formula  symmetry  functional  static relative permittivity
Sr4WRuO8  Cmmm  ML-r2SCAN+U and HSE06  18.3